Estimated by a model fitted to DFT

compound, theory, remark, result
Au(001) on orthorhombic perovskite-type SrSnO₃(001), ML-estimated r²SCAN+rVV10, this method failed a lab check: a work of adhesion's change between two substrates, work of separation (WoS) 1.24 J m⁻²
AgCuS(010)/Bi₂O₂Se(103) interface, ML-estimated r²SCAN+rVV10, -, work of interfacial separation 0.58 J m⁻²
ZrTe(101̄0)/NdOCl(001) interface, ML-estimated r²SCAN+rVV10, this method failed a lab check: work of separation, work of interfacial separation 0.23 J m⁻²
NbIr₃(110)/Na₃PaF₈(110) interface, ML-estimated r²SCAN+rVV10, this method failed a lab check: work of separation, work of interfacial separation 0.86 J m⁻²
ThN(100)/Nb₃Sn(110) interface, ML-estimated r²SCAN+rVV10, -, work of interfacial separation 2.85 J m⁻²
I4/mmm VNi3(112) on Pm-3m PrHg(110), ML-estimated r²SCAN+rVV10, -, work of interfacial separation 2.95 J m⁻²
Sb(0001)/ZrIr₃(111) interface, ML-estimated r²SCAN+rVV10, -, work of interfacial separation 2.06 J m⁻²
V(110) on Ta-terminated 211 MAX-type Ta₂AlC(0001), ML-estimated r²SCAN+rVV10, "this method has passed no lab check, and failed one on pairs that react", work of separation (WoS) 5.24 J m⁻²
Mo₂C(010)/Na₂PtO₂(001) interface, ML-estimated r²SCAN+rVV10, this method failed a lab check: work of separation, work of interfacial separation 1.57 J m⁻²
R-3m RbPrSe2(0001) on Pbcn AlTaO4(001), ML-estimated r²SCAN+rVV10, -, work of interfacial separation 0.39 J m⁻²
Nb₅Te₄(110)/Ga(111) interface, ML-estimated r²SCAN+rVV10, -, work of interfacial separation 0.87 J m⁻²
InGaO₃(101̄2)/YOF(0001) interface, ML-estimated r²SCAN+rVV10, -, work of interfacial separation 1.13 J m⁻²